Values estimated by a neural network (not first-principles results):

formula; space group; functional; Debye temperature [K]
NaLa₃Al₁₁Zn₂Au₄; I4/mmm; ML-r2SCAN; 324
La₆MgNi; P6/mmm; ML-r2SCAN; 158
Er₂Rh₃Ge; R3̄m; ML-r2SCAN; 293
Sr₃Ni(CN)₃; P6₃/m; ML-r2SCAN; 315
Sb6CuIn2; P-62m; ML-r2SCAN; 162
Ca₆Mg₃AlIn₅Fe₄; R3̄m; ML-r2SCAN; 302
Zn₂Ga₁₆Si₁₄Ag₃Au₂₁; C2/m; ML-r2SCAN; 210
W₂Rh₉Ga; P4/mmm; ML-r2SCAN; 457